# Predictions of a model fitted to DFT for materials that may not exist (not simulated directly)

formula & space group & method & universal anisotropy index \\
\hline
DyHf$_3$ intermetallic & Fm-3m & ML-r²SCAN & 0.58 \\
LaY2Te4 & Cmcm & ML-r²SCAN+rVV10 & 0.97 \\
Rh$_3$Sn$_2$Ta intermetallic & Cmcm & ML-r²SCAN & 0.57 \\
Ta$_6$Nb$_{42}$Co$_8$Pd$_7$Rh & I4mm & ML-r²SCAN & 0.179 \\
Ca3LaTe4 & Cmmm & ML-r²SCAN+rVV10 & 1.29 \\
MgCdO2 & Pmmn & ML-r²SCAN & 0.092 \\
Bi$_7$RuO$_{13}$ (bismuth ruthenium oxide) & P-1 & ML-r²SCAN & 1.66 \\
LaPdGa2Si & Cmcm & ML-r²SCAN & 0.243 \\
Sr$_2$Zn$_2$Sn intermetallic & Cmmm & ML-r²SCAN & 0.51 \\
TlVO(AsO$_4$) & C2/c & ML-r²SCAN+U & 1.74 \\
MgSiGe2As6 & R-3 & ML-r²SCAN & 1.48 \\
Ru$_4$As (ruthenium arsenide) & Imma & ML-r²SCAN & 0.30 \\
Hf$_3$Co$_2$Zn intermetallic & P4/mmm & ML-r²SCAN & 0.121 \\
BaMnPdP$_2$ (barium manganese palladium phosphide) & I-4m2 & ML-r²SCAN & 0.43 \\
LuLi$_4$Nb$_4$ intermetallic & P4$_2$/nmc & ML-r²SCAN & 1.18 \\
Y2RuCu3Ga4 & P-4m2 & ML-r²SCAN & 0.238 \\
Li2MnInS4 & I-42m & ML-r²SCAN & 1.76 \\
Ba$_9$Ca$_9$LaMo$_7$N$_{27}$ & Pbcm & ML-r²SCAN & 0.205 \\
Y$_2$FeNiAl intermetallic & P-4m2 & ML-r²SCAN & 0.59 \\
Y3Ru2Ge & P4/mmm & ML-r²SCAN & 0.274 \\
Ti10Al6B & P-31m & ML-r²SCAN & 0.279 \\
Si$_4$ZnMo & C2/m & ML-r²SCAN & 0.52 \\
Au2MnInSe4 & I-42m & ML-r²SCAN & 2.75 \\
Nb$_2$Cr$_8$Mo intermetallic & C2/m & ML-r²SCAN & 0.32 \\